Estimates for ideal, clean interfaces

surrogate r2SCAN+rVV10 predicts that the SrSn(010) (Cmcm)/YB6(111) (Pm-3m) interface has an ideal work of separation (W_sep) of 1 J/m^2.
surrogate r2SCAN+rVV10 predicts that the MgTe(10-10) (P63mc)/ZrSe3(001) (P21/m) interface has an ideal work of separation (W_sep) of 0.2 J/m^2.
surrogate r2SCAN+rVV10 predicts that the NiSb(10-11) (P63/mmc)/GaAs(100) (F-43m) interface (remark: this method failed a lab check: work of separation) has an ideal work of separation (W_sep) of 1.7 J/m^2.
surrogate r2SCAN+rVV10 predicts that the PtTe2(0001) (P-3m1)/BaO2(110) (I4/mmm) interface (remark: this method failed a lab check: work of separation) has an ideal work of separation (W_sep) of 0.3 J/m^2.
surrogate r2SCAN+rVV10 gives the Hf5Te4(110) (I4/m)/In2S3(001) (I41/amd) interface (remark: this method failed a lab check: work of separation) an ideal work of separation (W_sep) of 1 J/m^2.
surrogate r2SCAN+rVV10 predicts that the ThRh3(110) (Pm-3m)/Ba2In2O5(100) (Ima2) interface (remark: this method failed a lab check: work of separation) has an ideal work of separation (W_sep) of 3.8 J/m^2.
surrogate r2SCAN+rVV10 gives the TmIn3(100) (Pm-3m)/GaN(10-10) (P63mc) interface (remark: this method failed a lab check: work of separation) an ideal work of separation (W_sep) of 2 J/m^2.
surrogate r2SCAN+rVV10 predicts that the LuS(100) (Fm-3m)/Hf3Te2(001) (I4/mmm) interface has an ideal work of separation (W_sep) of 0.8 J/m^2.
surrogate r2SCAN+rVV10 gives Pm-3m LiTl(111) on P63/mmc Ru(10-11) an ideal work of separation (W_sep) of 2.7 J/m^2.
surrogate r2SCAN+rVV10 predicts that P63/mcm Y5Si3(0001) on Pnnm PtGe2(110) has an ideal work of separation (W_sep) of 2.7 J/m^2.
surrogate r2SCAN+rVV10 gives I41md NbAs(001) on P6/mmm YB2(11-20) an ideal work of separation (W_sep) of 3.4 J/m^2.
surrogate r2SCAN+rVV10 gives P42/mnm MoO2(100) on I41/amd CaCrO4(110) (remark: this method failed a lab check: work of separation) an ideal work of separation (W_sep) of 0.4 J/m^2.